These calculated values have been blurred a little, so none is exact.

Next is O as an interstitial at the interface of Ge on Si(110) (0.8×10¹⁴ per cm²), where approximate r2SCAN puts the change in band offsets (germanium relative to silicon) at 0.00 eV.
Property: pair binding energy (energy cost of separating the pair) for N(O)[−] + Ti(Mg)[0] -> (N(O)-Ti(Mg))[−]; system: the N–Ti complex (NO–TiMg) in magnesium oxide; approximate r2SCAN value: 0.49 eV.
Based on approximate HSE06, the pair binding energy (energy cost of separating the pair) for B(Be)[3−] + F(O)[−] -> (B(Be)-F(O))[4−] for B on Be's site next to F on O's site in wurtzite BeO (P63mc) (remark: B_Be–F_O(-4) can rearrange into a lower defect; B_Be–F_O(-4) may not be converged; B_Be–F_O can rearrange into a lower defect) is estimated at 2.36 eV.
The approximate r2SCAN number for the migration barrier for 3D diffusion of H(i) migration in magnesium oxide (1- charge state) is 1.0 eV.
In the approximate r2SCAN description of the Σ13(510) GB of Cu (V_Cu at the loosely packed site, S_Cu at the tightly packed site), the per-defect segregation energy is about -0.92 eV.
Within the approximate HSE06 + spin-orbit coupling approximation, the valence-band edge of In0.1875Ga0.8125Sb above that of In0.6875Al0.3125Sb for Ga0.8125In0.1875Sb/Al0.3125In0.6875Sb on a (001) In0.1875Ga0.8125Sb substrate takes the value 0.14 eV.
As for the Ti–H complex (Ti(Ga)–H(i)) in β-gallium oxide, the pair binding energy (energy cost of separating the pair) for neutral pair from neutral constituents with approximate HSE06 comes out at about 0.07 eV.
The change in n-type Schottky barrier height that approximate r2SCAN (VASP, relaxed) assigns to an amorphous Ti0.50Si0.50 contact on Si (sample 3) with B in place of the Si atom at site 2 in the film (adjacent to 4 Ti and 4 Si) is 0.07 eV.
The approximate r2SCAN (Ansatz, on a learned potential's structure, mesh ang: 32) per-defect segregation energy for structure II of the Σ27(552) boundary in tungsten co-substituted with fluorine on the loose site and hydrogen on the tight site is about -0.82 eV.
Our approximate r2SCAN+rVV10 with HSE06 band edges estimate of the valence-band edge of MoO3 above that of SnS2 for the tin disulfide/molybdenum trioxide vdW heterojunction (remark: this method failed a lab check: barrier for holes) is -1.82 eV.
Checked the approximate r2SCAN upper bound on the migration barrier in the (1 0 0) plane for Sb(i) migration in θ-alumina (C2/m, #12, 5+ charge state) and got 3.49 eV.
The approximate HSE06 data give the solute segregation energy ΔE_seg referenced to a bulk-like site in Si for Te in place of Ge or Si at the interface of Si0.75Ge0.25 on Si(110) (1.19×10¹⁴ per cm²) (remark: the alloy is an ordered stand-in) as -0.05 eV.
Estimated band offset shift (In0.25Ga0.75As − GaAs) for N replacing As at the interface between In0.25Ga0.75As and the GaAs(001) substrate (incorporated dose: 1.56x10^14 at/cm2) (approximate r2SCAN): about 0.0 eV.
The approximate r2SCAN+rVV10 with HSE06 band edges data give the valence-band edge of GaSe above that of PbI2 for the lead iodide/gallium selenide vdW heterojunction (remark: this method failed a lab check: barrier for holes) as 0.20 eV.
